Estimates for ideal, clean interfaces

When tetragonal TiAl₃(001) with an orthorhombic CaAg(010) overlayer is calculated with surrogate r2SCAN+rVV10, the interface separation energy is 1.9 J/m2.